Estimates for ideal, clean interfaces

a film of Ti3Al (10-10) on Pt2Si (101) was studied in estimated r²SCAN+rVV10, where its separation work equals 3.94 J m⁻².

Within estimated r²SCAN+rVV10, a film of Cu3Au (111) on TlBiTe2 (01-12) (remark: this method failed a lab check: work of separation) is found to have a separation work of 1.26 J m⁻².

Within estimated r²SCAN+rVV10, a film of MoP2 (111) on HoS (100) is found to have a separation work of 1.62 J m⁻².

Fm-3m Ir(110) on P-3m1 Ta2C(0001) was studied in estimated r²SCAN+rVV10, where its separation work equals 6.85 J m⁻².

a film of NiSb (0001) on BeO (10-10) was studied in estimated r²SCAN+rVV10 (remark: this method failed a lab check: work of separation), where its separation work equals 1.14 J m⁻².

Sn (100) deposited on OsO2 (101) was studied in estimated r²SCAN+rVV10 (remark: this method has passed no lab check, and failed one on pairs that react), where its ideal work of separation (W_sep) equals 1.33 J m⁻².

a film of In (001) on Ni5Ge3 (100) was studied in estimated r²SCAN+rVV10, where its separation work equals 2.4 J m⁻².

a film of CaPtF6 (12-32) on BP (110) was studied in estimated r²SCAN+rVV10, where its separation work equals 0.72 J m⁻².

a film of Pt2Te3 (0001) on tetragonal ZrO2 (100) was studied in estimated r²SCAN+rVV10 (remark: this method failed a lab check: work of separation), where its separation work equals 0.51 J m⁻².

a film of Hf3Te2 (001) on RuAl (100) was studied in estimated r²SCAN+rVV10, where its separation work equals 2.1 J m⁻².

a film of PtCoO2 (01-12) on As2Se3 (010) was studied in estimated r²SCAN+rVV10 (remark: this method failed a lab check: work of separation), where its separation work equals 0.71 J m⁻².

Pbcn AlTaO4(010) on F-43m AlSb(110) was studied in estimated r²SCAN+rVV10, where its separation work equals 0.47 J m⁻².

Within estimated r²SCAN+rVV10, P213 PdGa(110) on P4132 Nb3Al2C(110) is found to have a separation work of 3.52 J m⁻².

Within estimated r²SCAN+rVV10, a film of Ag3PS4 (100) on OsSi (100) is found to have a separation work of 1.83 J m⁻².

Within estimated r²SCAN+rVV10, a film of Nb3Pt (110) on LaSb5O12 (10-14) (remark: this method failed a lab check: work of separation) is found to have a separation work of 4.31 J m⁻².

a film of WSi2 (001) on Pd4S (001) was studied in estimated r²SCAN+rVV10, where its separation work equals 4.6 J m⁻².